ML-r2SCAN meta-GGA predicts that TiNi2Zn (Pm-3n) has a quasi-static Q_LSPR (−ε1/ε2) at 633 nm of 0.00.